TaS₂ (0001) (P6₃/mmc)/Hf₂Si (101) (I4/mcm) junction by ML-r2SCAN+rVV10 (remark: this method failed a lab check) → work of separation 2.31 J/m²